Estimates for ideal, clean interfaces

Pnma NiGe (101)/Fd-3m MgSc2S4 (110) by estimated r2SCAN+rVV10 (remark: this method failed a lab check: work of separation) → work of separation 1.15 J/m²
Fm-3m InTe (110)/Pbcn Mo2C (101) by estimated r2SCAN+rVV10 → work of separation 2.24 J/m²
P21/m Nb2Se3(10-1) on Pmmn CrSBr(001) by estimated r2SCAN+rVV10 (remark: this method failed a lab check: work of separation) → work of separation 0.26 J/m²
R-3m RbSmO2(10-14) on P63/mmc CaIn2P2(0001) by estimated r2SCAN+rVV10 → work of separation 0.87 J/m²
Mo (110) coating on orthorhombic perovskite-structured SrSnO3 (001) by estimated r2SCAN+rVV10 (remark: this method failed a lab check: a work of adhesion's change between two substrates) → work of separation 3.36 J/m²
I4/mmm NbGa3 (112)/Pbcn Rh2O3 (100) by estimated r2SCAN+rVV10 (remark: this method failed a lab check: work of separation) → work of separation 3.12 J/m²
Pm-3m Ni3Si (100)/Fm-3m LaBi (100) by estimated r2SCAN+rVV10 → work of separation 2.48 J/m²
Pm-3n Nb3Sn (100)/Pm-3m Sr3BiN (100) by estimated r2SCAN+rVV10 (remark: this method failed a lab check: work of separation) → work of separation 1.89 J/m²
I4/m Zr5Te4 (110)/Im-3m Na (100) by estimated r2SCAN+rVV10 → work of separation 0.57 J/m²
Pm-3m VTc(110) on P4/mmm Ba2Nb5O9(001) by estimated r2SCAN+rVV10 → work of separation 2.02 J/m²
Cmcm ScGe2(010) on Pnma BaI2(001) by estimated r2SCAN+rVV10 (remark: this method failed a lab check: work of separation) → work of separation 0.56 J/m²
Pnma SrY2O4 (001)/Pmc21 ScAlN2 (010) [wurtzite (10-10)] by estimated r2SCAN+rVV10 → work of separation 2.1 J/m²
P-6m2 WC(10-10) on Fd-3m Ge(111) by estimated r2SCAN+rVV10 (remark: this method failed a lab check: work of separation) → work of separation 2.51 J/m²
Im-3m W (110)/Pmmn Cu3Ge (001) by estimated r2SCAN+rVV10 → work of separation 3.66 J/m²
RuAl (110) coating on zircon-structured YVO4 (100) by estimated r2SCAN+rVV10 (remark: this method failed a lab check: a work of adhesion's change between two substrates) → work of separation 0.95 J/m²
R-3m PtCoO2 (01-12)/Fm-3m AcH2 (110) by estimated r2SCAN+rVV10 → work of separation 2.23 J/m²